These calculated values have been blurred a little, so none is exact.

Method: approximate HSE06; property: association energy (energy released on pairing) for (Ga_Si-Hf_Si)¹⁺ from Ga_Si¹⁺ + Hf_Si⁰; structure: a pair made of Ga on the Si site and Hf on the Si site in quartz (silicon dioxide) (P3_221, No. 154) (remark: Ga_Si–Hf_Si(+1) has rearranged away from the named sites; the host may rearrange around Ga_Si–Hf_Si(+1)); value: about 0.30 eV.
In approximate HSE06, the association energy (energy released on pairing) for EF at the VBM associated with O on N's site next to O on N's site in BN (F-43m) is -0.98 eV.
We report the approximate HSE06 association energy (energy released on pairing) for EF at the CBM for a pair made of N on the As site and a vacant Ga site in cubic gallium(III) arsenide (remark: v_Ga can rearrange into a lower defect) as about 0.30 eV.
Turning to Be on Ga's site next to Ti on Ga's site in β-Ga2O3 (C2/m), the approximate HSE06 association energy (energy released on pairing) for (Be_Ga-Ti_Ga)¹⁺ from Be_Ga⁰ + Ti_Ga¹⁺ amounts to about 0.12 eV.
Method: approximate r²SCAN; property: association energy (energy released on pairing) for (O_N-H_i)⁰ from O_N¹⁺ + H_i¹⁻; structure: a pair made of O on the N site and H at an interstitial site in boron nitride (BN) (F-43m, No. 216); value: 1.7 eV.
Evaluating the association energy (energy released on pairing) for (Lu_Hf-Li_i)¹⁻ from Lu_Hf¹⁻ + Li_i⁰ for Lu on Hf's site next to interstitial Li in monoclinic HfO2 (P21/c) (remark: some electrons of Lu_Hf–Li_i(-1) may be the host's own) with approximate PBE0 gives about 0.68 eV.
Entry for a pair made of Al on the Si site and Na at an interstitial site in alpha-quartz silicon dioxide: approximate PBE0 association energy (energy released on pairing) for (Al_Si-Na_i)¹⁺ from Al_Si⁰ + Na_i¹⁺ = about 0.5 eV.
